Surrogate-model predictions

[ML-HSE06 hybrid DFT] monoclinic HfO2 (P21/c), As on O's site next to Ta on Hf's site: binding energy (positive if they attract) (As_O(+2) + Ta_Hf(+1) → As_O–Ta_Hf(+3)) = -0.12 eV